# Predictions of a model fitted to DFT for known or invented materials

According to ML-HSE06 on a learned potential's paths, thorium interstitial migration in As2 Na2 Th1 in P-3m1 (ion charge: 3, path: the easiest) has a migration barrier Em of 1.43 eV.

At the ML-r2SCAN with HSE06 band edges level, terbium substituting for barium (Tb_Ba) in Ba2 Ga1 Nb1 O6 in Fm-3m (growth conditions giving the lowest defect formation energy) (remark: further charges may be stable) shows a defect formation energy at mid-gap of 0.51 eV.

At the ML-r2SCAN+rVV10 level, In15 P8 Sb8 W1 in C2 shows a modulus of rigidity (G) of 24.0 GPa.

According to ML-r2SCAN+U, C6 K2 O28 Ta3 V1 in P2₁/m has an effective hole mass of 14.5 m_0.

At the ML model of a learned potential level, amorphous 82.5SiO₂–14.4TiO₂–3.1Ta₂O₅ (mol%) shows a density of 2.58 g/cm^3.

At the ML-DFT (r2SCAN) level, Ga4 Ni1 Pb2 S9 in P2/c shows an effective hole mass of 3.3 m_0.

According to an ML model of a dielectric-dependent hybrid + spin-orbit coupling, the junction between SrHfO₃ and CaSnₓGe₁₋ₓO₃ (x = 0.5) (substrate: KNbO₃(001)) (remark: this method failed a lab check) has a VBO (first layer relative to the second layer) of 0.05 eV.

According to ML-DFT (r2SCAN), a PtSi contact to BAs(110) has an interfacial energy σ of 1.16 J/m^2.

According to ML-r2SCAN and r2SCAN+rVV10, C₂₀H₁₆CoN₆O₁₀ in P-1 has a static εr of 4.56.

According to ML-DFT (r2SCAN), amorphous Si50P38Pd12 (remark: a learned potential made the glass) has a formation energy of -0.01 eV atom⁻¹.

At the ML-r2SCAN and r2SCAN+rVV10 level, Cs1 P3 Th2 in P-3m1 shows a high-frequency dielectric constant of 9.3.

According to ML-DFT (r2SCAN), ScRh3B4 in P63/m has a bare plasma frequency ωpl of 1.93 eV.